Ba3WO5Cl2 (Cmcm)
functional: ML-r2SCAN
electronic permittivity: 3.24

lithium hafnium tungsten oxide (Li2HfWO6) (Pc)
functional: ML-PBEsol+U
electronic permittivity: 4.87

CaSnSeO6 (P-6)
functional: ML-HSE06
electronic permittivity: 3.34

SrCa4Be3C8O24 (Pnnm)
functional: ML-HSE06
electronic permittivity: 2.49

strontium palladium selenide (Sr2PdSe) (R-3m)
functional: ML-r2SCAN
electronic permittivity: 9.3

cesium lithium mercury sulfide (CsLiHgS2) (P-42m)
functional: ML-r2SCAN
electronic permittivity by r2SCAN: 5.09

silver copper cobalt fluoride (AgCuCoF6) (C2/c)
functional: ML-HSE06
electronic permittivity: 2.64

ZnSiAs2 (Cm)
functional: ML-r2SCAN
electronic permittivity by r2SCAN: 11.3

Ba3Li2O5Se (P4/mmm)
functional: ML-HSE06
electronic permittivity: 3.84

ZnAl4As4S (Cm)
functional: ML-r2SCAN
electronic permittivity by r2SCAN: 7.78

Zn2Cd2SSe3 (Cmcm)
functional: ML-r2SCAN
electronic permittivity by r2SCAN: 6.17

potassium aluminum oxide (KAlO2) (I4/mcm)
functional: ML-r2SCAN and r2SCAN+rVV10
electronic permittivity: 2.65

Sr2Co3As4O15 (P21)
functional: ML-HSE06
electronic permittivity: 3.11

gallium cerium oxide (GaCe3O6) (Cmmm)
functional: ML-HSE06
electronic permittivity: 4.24

potassium rubidium aluminum hydride (KRbAl2H4) (Cm)
functional: ML-HSE06
electronic permittivity: 4.14

barium aluminum oxide (BaAl2O4) (P-31m)
functional: ML-r2SCAN
electronic permittivity: 2.89

tantalum scandium oxide (TaScO4) (I41/amd)
functional: ML-HSE06, on the structure from r2SCAN
electronic permittivity in HSE06: 4.54

Ti(HfO3)2 (P21/c)
functional: ML-r2SCAN
electronic permittivity by r2SCAN: 5.12

scandium telluride (Sc2Te3) (C2/m)
functional: ML-r2SCAN
electronic permittivity: 11.5

yttrium manganese iron oxide (YMnFeO4) (P4122)
functional: ML-HSE06
electronic permittivity: 4.42

CoSO4·5H2O (P-1)
functional: ML-r2SCAN+U+rVV10 and HSE06
electronic permittivity: 2.36

lanthanum bismuth iron oxide (LaBiFe2O6) (Pm)
functional: ML-HSE06, on the structure from r2SCAN
electronic permittivity in HSE06: 5.87

BaLa2O4 (Fd-3m)
functional: ML-HSE06
electronic permittivity: 3.52

BeHfAsP (Cc)
functional: ML-r2SCANh
electronic permittivity: 11.5